## orthorhombic CsO(010) on a cubic CdSe(110) substrate, fit 2
ML-r2SCAN+rVV10 with HSE06 band edges results
ΔE<sub>v</sub> (film relative to the substrate): 1.09 eV

## amorphous 37.9Al<sub>2</sub>O<sub>3</sub>-51SiO<sub>2</sub>-11TiO<sub>2</sub> (mol%)
ML-r2SCAN results
remark: a learned potential made the glass
per-atom formation energy: -3.04 eV atom⁻¹

## tetragonal Sn(100) on a cubic PbS(100) substrate
ML-r2SCAN+rVV10 results
remark: this method failed a lab check
interface separation energy: 0.54 J/m²

## cubic CuI(110) on a cubic BaSnO<sub>3</sub>(100) substrate, fit 3
ML-r2SCAN+rVV10 with HSE06 band edges results
ΔE<sub>v</sub> (film relative to the substrate): 2.08 eV

## amorphous Ga25Si19S42Se14
ML-r2SCAN+rVV10 results
remark: a learned potential made the glass
mass density (ρ): 3.16 g/cm^3

## Sc<sub>4</sub>RhPd<sub>2</sub> (R-3m)
ML-r2SCAN results
intraband plasma frequency: 3.62 eV

## Si<sub>0.9</sub>Mg<sub>0.1</sub>O<sub>1.9</sub> on top of 1L WS<sub>2</sub>
ML-r2SCAN with hybrid band edges results
remark: a learned potential made the glass; this method failed a lab check
electron injection barrier: 2.61 eV

## Au, dilute Zr impurity
ML-r2SCAN results
ΔH<sub>sol</sub> (elemental solute reference): -1.84 eV

## Nb<sub>5</sub>Cu<sub>4</sub>B<sub>8</sub> (Immm)
ML-r2SCAN, quasi-harmonic to first order results
mean linear thermal expansion coefficient at 300 K from r2SCAN: 6.7 ppm/°C

## interface of Pb<sub>0.5</sub>Ba<sub>0.5</sub>SnO<sub>3</sub> with PbSnO<sub>3</sub> (substrate: KTaO<sub>3</sub>(001))
an ML model of a dielectric-dependent hybrid + spin-orbit coupling results
remark: this method failed a lab check
ΔE<sub>v</sub> (first layer relative to the second layer): -0.33 eV

## Co<sub>2</sub>ZnSiTeSe<sub>3</sub> (Cm)
ML-r2SCAN+rVV10 results
directionally averaged lattice thermal conductivity κ<sub>l</sub> at 300 K for a monoisotopic composition (Peierls–Boltzmann equation, r2SCAN): 7.3 W/mK

## CsRbSe (Pnma)
ML-r2SCAN+rVV10 results
m<sub>h</sub>*: 2.75 m_e

## Y<sub>2</sub>Si<sub>2</sub>O<sub>7</sub>(110) (thortveitite structure) covered by Au(001)
ML-r2SCAN+rVV10 with HSE06 band edges results
electron barrier height: 3.23 eV

## GaGeSe<sub>3</sub> (P-31m), neutral point defect V<sub>Se</sub>, Se-rich
ML-r2SCAN+rVV10 results
energy of formation: 1.34 eV

## interface of Ga<sub>0.75</sub>In<sub>0.25</sub>As with Cd<sub>0.6875</sub>Mg<sub>0.3125</sub>Se<sub>0.8125</sub>Te<sub>0.1875</sub> (substrate: InP(001))
ML-HSE06 + spin-orbit coupling results
remark: this method failed a lab check
ΔE<sub>v</sub> (first layer relative to the second layer): 0.73 eV

## interface of Ga<sub>0.125</sub>In<sub>0.875</sub>As with InSb<sub>0.1875</sub>As<sub>0.8125</sub> (substrate: InP(110))
ML-HSE06 + spin-orbit coupling results
remark: this method failed a lab check
ΔE<sub>v</sub> (first layer relative to the second layer): -0.32 eV

## cubic Mg<sub>3</sub>NF<sub>3</sub>(100) on a cubic KMgF<sub>3</sub>(100) substrate, fit 3
ML-r2SCAN+rVV10 with HSE06 band edges results
ΔE<sub>v</sub> (film relative to the substrate): 3.91 eV

## VSc electrode on ZrO<sub>2</sub>
ML-r2SCAN results
remark: a learned potential made the glass; this method failed a lab check
effective work function: 3.60 eV

## RaSnF4 (P4/nmm)
ML-r2SCAN+rVV10 results
estimated E<sub>gap</sub>: 3.78 eV

## Sc<sub>8</sub>MnO<sub>3</sub>N<sub>4</sub> (R-3m)
ML-r2SCAN results
rigidity modulus: 118 GPa

## P42/mnm V8N(100) on I-42d CuAlS2(101)
ML-r2SCAN+rVV10 with HSE06 band edges results
remark: this method failed a lab check
electron barrier height: 1.40 eV

## Li<sub>8</sub>GeO<sub>3</sub>N<sub>2</sub> (I-4m2)
ML-r2SCAN results
formation energy per atom: -1.42 eV atom⁻¹

## Sr<sub>5</sub>Sc<sub>3</sub>Bi<sub>8</sub>Pd<sub>8</sub> (Pmc2<sub>1</sub>)
ML-r2SCAN+rVV10 results
formation energy per atom: -0.83 eV atom⁻¹

## ScMn<sub>2</sub>B<sub>6</sub> (P6/mmm), (10-12) facet
ML-PBEsol results
workfunction: 4.51 eV

## amorphous As73Ta27 oxide
an ML model of a learned potential results
mass density (ρ): 4.58 g/cm^3

## Ag<sub>16</sub>Hg<sub>8</sub>USn<sub>7</sub>Se<sub>8</sub>S<sub>24</sub> (Cm)
ML-r2SCAN+rVV10 results
formation energy per atom: -0.31 eV atom⁻¹

## hexagonal Mg(0001) deposited on loellingite FeAs<sub>2</sub>(010)
ML-r2SCAN+rVV10 with HSE06 band edges results
remark: this method failed a lab check
electron barrier height: 0.38 eV

## rock-salt PaN(110) deposited on orthorhombic Si<sub>2</sub>N<sub>2</sub>O(010), fit 2
ML-r2SCAN+rVV10 with HSE06 band edges results
remark: this method failed a lab check
electron barrier height: 3.42 eV

## Y<sub>0.6</sub>Fe<sub>0.4</sub>O<sub>1.5</sub> on top of GaN
ML-r2SCAN with hybrid band edges results
remark: a learned potential made the glass; this method failed a lab check
electron injection barrier: 1.24 eV

## BiSe (P1), point defect Pb<sub>Bi</sub>
ML-r2SCAN+rVV10 with HSE06 band edges results
remark: further charges may be stable
(0/+) CTL above the VBM: 0.16 eV

## Ba<sub>2</sub>Li<sub>2</sub>Ga<sub>2</sub>W<sub>5</sub>O<sub>22</sub> (P-1)
ML-r2SCAN+rVV10, averaged at 300 K results
avg. m<sub>h</sub>*: 10.1 m_e

## GeSe (Pnnm)
ML-r2SCAN+rVV10 results
formation energy per atom: -0.19 eV atom⁻¹